- non-crystalline 74SiO2-26ZnO (mol%): ML-r2SCAN+rVV10 (remark: a learned potential made the glass) density 2.76 g/cm3
- a-Co82Ta8B10: ML-DFT (r2SCAN) (remark: a learned potential made the glass) density 9.78 g/cm3
- a-Fe66B17P10Co7: ML-DFT (r2SCAN) (remark: a learned potential made the glass) density 7.18 g/cm3
- a-Ge14Sn86: ML-r2SCAN+rVV10 (remark: a learned potential made the glass) density 5.97 g/cm3